## Er2 Ir2 Mg1 V1 Zn2 (#65)
ML-r2SCAN results
ν: 0.319

## Pd2Fe2O7 (Fd-3m)
ML-r2SCAN results
highest longitudinal-optic (LO) polar mode frequency: 706 cm-1

## Ca2 Ni2 Sb1 (#71)
ML-r2SCAN results
predicted Eg^SOC: 0.00 eV

## MgCd3Te4 (Amm2)
ML-r2SCAN+rVV10 shifted to the HSE06 gap results
n (E ∥ c, λ = 589 nm): 2.88

## CaZn4S5 (C2/m)
ML-HSE06 results
optical reflectivity at photon energies below Eg: 0.156

## Ag4 B1 Bi1 (#88)
ML-r2SCAN results
interband part of Im ε(ω) at a photon energy of 2 eV: 22.7

## In1 Mg2 O6 Sb1 (#146)
ML-r2SCAN results
Fröhlich α (electrons): 1.37

## Ag1 Pt2 Sr4 Zn1 (#166)
ML-r2SCAN results
imaginary part of the dielectric function at 633 nm: 10.4

## Cu1 Hf1 Li1 Se3 (#2)
ML-r2SCAN results
ρ_calc: 6.47 g cm⁻³

## a-Al0.75Ta0.25O0.7N0.7
ML-r2SCAN with HSE06's shift results
remark: a learned potential made the glass; this method failed a lab check
refractive index (633 nm): 2.101

## Al2 Ni1 Zr3 (#62)
ML-r2SCAN results
spin polarization of the current: 5 %

## Au2 Ca3 Sc5 Ti1 Zn8 (#1)
ML-r2SCAN results
longitudinal wave speed cL: 4.46 km s⁻¹

## V2FeCo (P4/mmm)
ML-r2SCAN results
free-carrier plasma energy without interband screening: 4.61 eV

## Ca5Si2N6 (P212121)
ML-r2SCAN results
CB1–CB2 separation: 0.25 eV

## Ba2 N3 P1 (#64)
ML-r2SCAN results
density-of-states mass of conduction electrons: 0.94 m₀

## Al1 Pt3 Sr1 (#107)
ML-r2SCAN results
bulk modulus (K): 128 GPa